Predictions of a model fitted to DFT for real and hypothetical materials:

NbPtSi on an aluminum nitride (0001) substrate | ML-r2SCAN meta-GGA | interfacial energy γ: 2.51 J/m²
Pd5B2 on a gallium antimonide (001) substrate | ML-r2SCAN meta-GGA | interfacial energy γ: 0.20 J/m²
ZrIr3 on an aluminum arsenide (110) substrate | ML-r2SCAN meta-GGA | interfacial energy γ: 0.70 J/m²
ZrIr3 on an InAlP2(110) substrate | ML-r2SCAN meta-GGA | interfacial energy γ: 0.34 J/m²
Hf3Si2 on a zinc sulfide (001) substrate | ML-r2SCAN meta-GGA | interfacial energy γ: 0.22 J/m²
AuGa2 on a silicon(110) substrate, with Ca segregation | ML-r2SCAN meta-GGA | interfacial energy γ: 0.44 J/m²
tungsten monoboride on a 3C-SiC(001) substrate | ML-r2SCAN meta-GGA | interfacial energy γ: 2.09 J/m²
Ti2Ga on a silicon(111) substrate | ML-r2SCAN meta-GGA | interfacial energy γ: 0.24 J/m²
Cu2As on a beryllium telluride (001) substrate | ML-r2SCAN meta-GGA | interfacial energy γ: 0.53 J/m²
pentatungsten trisilicide on a silicon(001) substrate, with Ir segregation | ML-r2SCAN meta-GGA | interfacial energy γ: 1.08 J/m²
MgEr on a silicon(001) substrate, with In segregation | ML-r2SCAN meta-GGA | interfacial energy γ: -0.46 J/m²
yttrium diboride on a cadmium telluride (110) substrate | ML-r2SCAN meta-GGA | interfacial energy γ: 0.49 J/m²